Estimates, from a fitted model

Does anyone have the ML-estimated average volume per atom of Na$_3$AgSnSe$_4$ handy?
It's 26.9 Å^3.
Does anyone have the ML-estimated hardness of Hf$_{0.64}$Fe$_{2.36}$ handy?
It's 8.0 GPa.
Does anyone have the ML-estimated bulk modulus of Cr$_2$OC handy?
It's 270 GPa.
Does anyone have the ML-estimated T_m of Ba2BeCl2F4 handy?
It's 1132 K.
Does anyone have the ML-estimated band gap of Sr$_3$Au$_2$Cl$_{12}$ handy?
It's 2.3 eV.
Does anyone have the ML-estimated thermal conductivity of Zr$_{0.8}$Y$_{0.2}$O$_{1.926}$ handy?
It's 1.65 W m⁻¹ K⁻¹.
Does anyone have the ML-estimated optical refractive index of KCu$_2$BO$_3$H$_2$ [R32] handy?
It's 1.8.
Does anyone have the ML-estimated formation enthalpy of Ti$_2$Cd$_3$O$_7$ (P2$_1$/c) handy?
It's -2.28 eV/atom.
Does anyone have the ML-estimated average volume per atom of KH2Si2BO7 handy?
It's 11.71 Å^3.
Does anyone have the ML-estimated hardness of Ce$_2$Co$_{0.25}$Zn$_{16.75}$ handy?
It's 8 GPa.
Does anyone have the ML-estimated average volume per atom of H$_5$Sb$_3$S$_{10}$ handy?
It's 21.6 Å^3.
Does anyone have the ML-estimated static dielectric constant of C2/c NaB(SiO$_3$)$_2$ handy?
It's 4.48.
Does anyone have the ML-estimated thermal conductivity of Sr$_6$Li$_4$Cd$_3$Se$_{11}$ handy?
It's 5.3 W m⁻¹ K⁻¹.
Does anyone have the ML-estimated formation enthalpy of Dy$_5$Al$_3$ handy?
It's -0.42 eV/atom.
Does anyone have the ML-estimated band gap of Zn$_{0.17}$Mg$_{0.83}$Al$_2$O$_4$ handy?
It's 7.1 eV.
Does anyone have the ML-estimated average volume per atom of TbCo10V2 handy?
It's 12.68 Å^3.